Estimates, from a fitted model

Columns: ML-estimated band gap [eV]; ML-estimated average volume per atom [Å³]; ML-estimated Debye temperature [kelvins]
Al5TlTe8 | 1.76, 32.4, 169
KVCu2S4 | 1.46, 22.0, 253
Mg5Na2Si4O14 | 7.17, 11.15, 657
LiZn0.8Mn0.2N | 1.81, 10.11, 541
Sn3CuTl2S8 | 1.28, 24.4, 198
Sr3V2Se4O16 | 2.74, 14.56, 330
CsTe0.3Pt1.7Se3 | 1.13, 27.8, 146
PtCr6Zn3S14 | 1.22, 17.88, 346